Machine-learning estimates, not calculations

P63/mmc La(0001) on Fm-3m Co2MnSi(110) by surrogate r²SCAN+rVV10 -> work of separation 3.06 J/m²
tetragonal YB₄ (110)/cubic Ti₃InN (100) by surrogate r²SCAN+rVV10 -> work of separation 3.86 J/m²
tetragonal Gd₂BiO₂ (101)/tetragonal Hf₅Te₄ (110) by surrogate r²SCAN+rVV10 -> work of separation 1.14 J/m²
hexagonal PtSn (101̄1)/tetragonal MoB (001) by surrogate r²SCAN+rVV10 -> work of separation 2.73 J/m²
monoclinic XeF₄ (102̄)/orthorhombic Sr₂Ta₂O₇ (010) by surrogate r²SCAN+rVV10 -> work of separation 0.64 J/m²
Pnma BaSi2O5(100) on P63mc ZnS(0001)A by surrogate r²SCAN+rVV10 -> work of separation 0.19 J/m²
Fm-3m ThSe(100) on P-3m1 SrZn2P2(0001) by surrogate r²SCAN+rVV10 (remark: this method failed a lab check: work of separation) -> work of separation 0.89 J/m²
cubic LaPd₃ (110)/cubic DyH₂ (110) by surrogate r²SCAN+rVV10 -> work of separation 2.36 J/m²
Au(111) on LaInO3(010) (orthorhombic perovskite structure) by surrogate r²SCAN+rVV10 (remark: this method failed a lab check: a work of adhesion's change between two substrates) -> work of separation 1.47 J/m²
monoclinic Cu₆Sn₅ (100)/cubic BeS (110) by surrogate r²SCAN+rVV10 (remark: this method failed a lab check: work of separation) -> work of separation 0.57 J/m²
rhombohedral PtCoO₂ (011̄2)/cubic Nb₃Au (111) by surrogate r²SCAN+rVV10 -> work of separation 3.6 J/m²
TiO₂ (101) (I4₁/amd)/orthorhombic SnWO₄ (010) by surrogate r²SCAN+rVV10 -> work of separation 0.37 J/m²